Pd (111) contact on rhombohedral BaTiO$_3$ (11$\bar{2}$0) | ML-r²SCAN+rVV10 with HSE06 band edges (remark: this method failed a lab check) | electron barrier: 0.7 eV
Rh$_3$Nb$_2$Zr (space group P4/mmm) | ML-r2SCAN | plasma frequency: 5.6 eV
a-GeAsTe (atomic ratio Ge:As:Te = 34:7:59) | ML-HSE06 (remark: a learned potential made the glass) | predicted gap without tail states: 1.2 eV
RaCu$_2$GeS$_4$ (space group P$\bar{6}$2m), temperature: 300 | ML-r2SCAN | mean lattice thermal conductivity with one isotope of each element at 300 K by the Boltzmann equation in r2SCAN: 1.8 W/(m K)
BiAl0.75Lu0.25O3/KTa0.75Sb0.25O3 on SrTiO3(001) | an ML model of a dielectric-dependent hybrid with spin–orbit coupling (remark: this method failed a lab check) | hole barrier from the first layer into the second: 0.9 eV
Hf$_2$LaF$_{11}$ (space group Ibam) | ML-r²SCAN+rVV10 | electron effective mass: 8 m_e
Ra2ZnBiO6 (space group Fm-3m) | ML-HSEsol | formation energy: -1.7 eV/atom
W3Ir on amorphous ZrO2 | ML-r2SCAN (remark: a learned potential made the glass) | unrelaxed work of separation: 3.2 J/m²
Cu$_3$Au (100)/Sc$_5$Si$_3$ (10$\bar{1}$0) | ML-r²SCAN+rVV10 (remark: this method failed a lab check) | work of separation: 3.4 J/m²
Y$_6$Tb$_2$La$_3$Li$_3$ (space group P$\bar{3}$1m) | ML-r2SCAN | bulk modulus: 30 GPa
Y3Au2 on ZnO(0001) | ML-r²SCAN with HSE06 band edges (remark: this method failed a lab check) | electron barrier: -0.3 eV
Ag2BaSiSe2S2 (space group C2), As on Si's site | an ML model of the study of a defect (r²SCAN, against HSE06's band edges) (remark: further charges may be stable) | defect's formation energy in mid-gap, under the growth that favours it: 0.9 eV